crystal; theory; remark; low-frequency dielectric constant
amorphous Nb47Fe41Zr12 oxide; ML-r²SCAN; a learned potential made the glass; 21.1
a-Ba57Si7N29H7 (at.%, ρ = 3.013 g/cm³); ML-r²SCAN; a learned potential made the glass; 17.2
a-B12H12N45Si31 (ρ = 2.639 g/cm³); ML-r²SCAN; a learned potential made the glass; 7.9
a-Al0.61Zr0.23Ba0.16O0.25N0.85; ML-r²SCAN; a learned potential made the glass; 14.8
a-In2O3-Ga2O3-Al2O3 (molar ratio 52:26:22); ML-r²SCAN; a learned potential made the glass; 13.3
a-MgO–WO3–In2O3 (56.2 mol% MgO, 39.6 mol% WO3, 4.2 mol% In2O3); ML-r²SCAN; a learned potential made the glass; 11.2
a-Ge30As53Se17 (at.%); ML-r²SCAN; a learned potential made the glass; 18.0
a-Ti81C14H5 (at.%, ρ = 2.381 g/cm³); ML-r²SCAN; a learned potential made the glass; 16.5
amorphous B66Zr22Si12 oxynitride with 31% N; ML-r²SCAN; a learned potential made the glass; 8.0
amorphous Sn72Mg28 oxide; ML-r²SCAN; a learned potential made the glass; 13.8
amorphous Al77Y18P5 oxide; ML-r²SCAN; a learned potential made the glass; 9.8
amorphous Si49Mg32P19 oxide; ML-r²SCAN; a learned potential made the glass; 5.45
a-In2O3-ZnO-SnO2 (molar ratio 47.1:33.8:19.1); ML-r²SCAN; a learned potential made the glass; 15.6
a-ZrO2–Y2O3 (83.7 mol% ZrO2, 16.3 mol% Y2O3); ML-r²SCAN; a learned potential made the glass; 22.6
a-Ge24As16Te43Se17 (at.%); ML-r²SCAN; a learned potential made the glass; 18.4
a-HfO2-GeO2 (molar ratio 90:10); ML-r²SCAN; a learned potential made the glass; 17.9